{"compound": "amorphous alumina with a Nb3Ir overlayer, interfacial oxygen 7 nm⁻²", "method": "ML-r2SCAN", "remark": "a learned potential made the glass; this method failed a lab check", "effective gate work function φ_m,eff [eV]": 4.5}
{"compound": "amorphous hafnium silicate with a crystalline AgHf overlayer, interfacial oxygen 4.5 nm⁻²", "method": "ML-r2SCAN", "remark": "a learned potential made the glass; this method failed a lab check", "effective gate work function φ_m,eff [eV]": 4.0}
{"compound": "amorphous alumina with a SnTa overlayer", "method": "ML-r2SCAN", "remark": "a learned potential made the glass; this method failed a lab check", "effective gate work function φ_m,eff [eV]": 4.5}
{"compound": "amorphous alumina with a Zr3In overlayer, interfacial oxygen 4.5 nm⁻²", "method": "ML-r2SCAN", "remark": "a learned potential made the glass; this method failed a lab check", "effective gate work function φ_m,eff [eV]": 3.8}
{"compound": "amorphous alumina with a crystalline MoRuN2 overlayer", "method": "ML-r2SCAN", "remark": "a learned potential made the glass; this method failed a lab check", "effective gate work function φ_m,eff [eV]": 4.1}
{"compound": "amorphous hafnium oxide with a BeIn overlayer, interfacial oxygen 7 nm⁻²", "method": "ML-r2SCAN", "remark": "a learned potential made the glass; this method failed a lab check", "effective gate work function φ_m,eff [eV]": 4.0}
{"compound": "MoW on amorphous Al2O3 with 7 O/nm² between them", "method": "ML-r2SCAN", "remark": "a learned potential made the glass; this method failed a lab check", "effective gate work function φ_m,eff [eV]": 4.8}
{"compound": "amorphous silica with an InNi overlayer", "method": "ML-r2SCAN", "remark": "a learned potential made the glass; this method failed a lab check", "effective gate work function φ_m,eff [eV]": 4.1}
{"compound": "amorphous hafnium oxide with a largely disordered Al3Ir overlayer", "method": "ML-r2SCAN", "remark": "a learned potential made the glass; this method failed a lab check", "effective gate work function φ_m,eff [eV]": 3.5}
{"compound": "amorphous alumina with a crystalline Nb3AlN4 overlayer, interfacial oxygen 4.5 nm⁻²", "method": "ML-r2SCAN", "remark": "a learned potential made the glass; this method failed a lab check", "effective gate work function φ_m,eff [eV]": 4.7}
{"compound": "amorphous zirconia with a Mn3Pt overlayer", "method": "ML-r2SCAN", "remark": "a learned potential made the glass; this method failed a lab check", "effective gate work function φ_m,eff [eV]": 4.4}
{"compound": "amorphous hafnium silicate with a CuTa overlayer", "method": "ML-r2SCAN", "remark": "a learned potential made the glass; this method failed a lab check", "effective gate work function φ_m,eff [eV]": 4.2}
{"compound": "amorphous alumina with a crystalline strontium overlayer", "method": "ML-r2SCAN", "remark": "a learned potential made the glass; this method failed a lab check", "effective gate work function φ_m,eff [eV]": 3.2}
{"compound": "amorphous alumina with a TiHf overlayer, interfacial oxygen 7 nm⁻²", "method": "ML-r2SCAN", "remark": "a learned potential made the glass; this method failed a lab check", "effective gate work function φ_m,eff [eV]": 3.5}
{"compound": "amorphous silica with a Zn3Hf overlayer", "method": "ML-r2SCAN", "remark": "a learned potential made the glass; this method failed a lab check", "effective gate work function φ_m,eff [eV]": 3.9}
{"compound": "amorphous hafnium oxide with a crystalline AgTi overlayer", "method": "ML-r2SCAN", "remark": "a learned potential made the glass; this method failed a lab check", "effective gate work function φ_m,eff [eV]": 3.7}